Machine-learning estimates, not calculations

| Crystal | Space group | System | Method | Remark | Result |
|---|---|---|---|---|---|
| β-Ga2O3 | C2/m | Cu on Ga's site next to Ge on Ga's site | ML-predicted HSE06 | - | complex binding energy for Cu_Ga^1+ + Ge_Ga^1+ ⇌ (Cu_Ga–Ge_Ga)^2+ (> 0 is attractive) -0.17 eV |
| CdTe | - | titanium–chlorine defect pair (Ti_Cd–Cl_Te) | ML-HSE06 | shallow levels aren't counted | (1+/3+) CTL above the VBM 0.31 eV |
| zinc-blende GaP | F-43m | N on P's site next to Sr on Ga's site | ML-predicted HSE06 | shallow levels aren't counted | (0/1+) CTL above the VBM 0.02 eV |
| sapphire (Al2O3) | - | titanium–silver defect pair (Ti_Al–Ag_Al) | surrogate HSE06 | - | complex binding energy for Fermi level at the valence band maximum (> 0 is attractive) -0.31 eV |
| cubic BN | F-43m, #216 | potassium–arsenic defect pair (K_i–As_B) | surrogate HSE06 | - | complex binding energy for As_B^1+ + K_i^1+ ⇌ (As_B–K_i)^2+ (> 0 is attractive) -0.56 eV |
| monoclinic ordered Hf0.5Zr0.5O2 | Pc, #7 | tellurium–strontium defect pair (Te_O–Sr_Hf), compositionally ordered alloy | estimated HSE06 | - | complex binding energy for Sr_Hf^0 + Te_O^4+ ⇌ (Sr_Hf–Te_O)^4+ (> 0 is attractive) 2.96 eV |
| Si | - | sodium–iron defect pair (Na_i–Fe_i) | estimated HSE06 | - | complex binding energy for Fermi level at the valence band maximum (> 0 is attractive) -0.25 eV |
| baddeleyite-type HfO2 | - | nitrogen–nitrogen defect pair (N_i–N_O) | ML-predicted HSE06 | - | complex binding energy for N_O^0 + N_i^2+ ⇌ (N_O–N_i)^2+ (> 0 is attractive) 2.49 eV |